Fm-3m Ir(100)/P-4m2 InGaAs2(112) [zincblende (110)] interface by ML-r2SCAN+rVV10 (remark: this method failed a lab check) => work of separation W_sep 3.32 J/m^2